crystal & symmetry & system & theory & remark & result \\
\hline
Hf1 N6 Zr5 & C2/m, #12 & (11$\bar{2}$) surface plane & ML-r²SCAN & - & work function 2.14 eV \\
Ag8ZrTe6 & R-3 & - & ML-HSE & - & predicted band gap 0.96 eV \\
Al2 Ra1 Se4 & I422, #97 & - & ML-r2SCAN+rVV10 & - & shear modulus 18.1 GPa \\
Ba1 F1 O2 Sb1 & Cmcm, #63 & (170) surface plane, from the bulk band edges & ML-HSE & - & ionization potential 5.36 eV \\
Ca2 Hf2 Ir1 O10 V1 & P3$_1$21, #152 & - & ML-r2SCAN+U & - & electron effective mass 10.9 m_e \\
Ta$_3$Al$_2$C(100)/La$_2$SiO$_5$(100), coincidence cell 2 & - & - & ML-r2SCAN+rVV10 with HSE06 band edges & this method failed a lab check & electron barrier 1.79 eV \\
amorphous SnO$_2$-In$_2$O$_3$-La$_2$O$_3$-GeO$_2$ (15.2 mol% In$_2$O$_3$, 15.2 mol% GeO$_2$ and 11.4 mol% La$_2$O$_3$, balance SnO$_2$) & - & - & ML-r2SCAN+rVV10 & a learned potential made the glass & Young's modulus 104 GPa \\
Pna21 ZnCl2(010) on Fdd2 Sr3P4(100) & - & - & ML-r2SCAN+rVV10 with HSE06 band edges & - & valence offset (film less substrate) -3.40 eV \\
Co3 Nb2 Zn1 & P6$_3$/mmc, #194 & - & ML-r²SCAN & - & bulk modulus 183 GPa \\
ordered Hf$_{0.125}$Ti$_{0.875}$O$_2$ & P$\bar{4}$2m, #111 & - & ML-r2SCANh & - & electronic permittivity 5.62 \\
CdSiP$_2$ (cadmium silicon phosphide) & I$\bar{4}$2d, #122 & at 300 K & ML-r2SCAN+rVV10 & - & isotopically pure lattice thermal conductivity 13.4 W/(m K) \\
ordered MgTe$_{0.5}$Se$_{0.5}$ & P$\bar{4}$m2, #115 & (112) surface plane & ML-r²SCAN & - & ionization potential 6.10 eV \\
Ac1 Al2 Cd2 & I4/mmm, #139 & (100) surface plane & ML-r²SCAN & - & work function 3.79 eV \\
Co$_2$MnSi(111)/BaBr$_2$(001) & - & - & ML-r2SCAN+rVV10 & this method failed a lab check & work of separation 0.85 J/m² \\
amorphous Ta51Al20B20Co9 oxide & - & - & ML-r2SCAN+rVV10 & a learned potential made the glass & density 5.88 g/cm³ \\
MgNi5As2 & Immm & - & ML-r²SCAN & - & shear modulus 49 GPa \\
In1 Ir2 Sb1 Ta2 & I$\bar{4}$2d, #122 & at 300 K & ML-r²SCAN & - & isotopically pure lattice thermal conductivity 16.9 W/(m K) \\
Bi1 Ca2 O6 P1 & Cmcm, #63 & neutral vacant P site, P-rich & ML-r²SCAN & - & formation energy 13.09 eV \\
LiMnSmS3 & P1 & - & ML-r²SCAN & 4f levels left out & predicted band gap 1.81 eV \\
Fe1 Ga8 Se16 Zn3 & R$\bar{3}$m, #166 & - & ML-HSE & - & predicted band gap 0.56 eV \\
Fm-3m HfN(100) on I-42d AgGaTe2(110) & - & - & ML-r2SCAN+rVV10 with HSE06 band edges & this method failed a lab check & electron barrier 0.62 eV \\
CaB$_4$ (calcium tetraboride) & P4/mbm, #127 & - & ML-r²SCAN & - & formation energy -0.46 eV/atom \\
Ag2Al2Te3S & C2 & Al migration by the vacancy mechanism, charge: 1, path: the easiest & ML-r2SCAN on a learned potential's paths & - & migration barrier 0.97 eV \\
Ge1 In4 Te4 & I$\bar{4}$3m, #217 & - & ML-r2SCAN+rVV10 & - & formation energy -0.33 eV/atom \\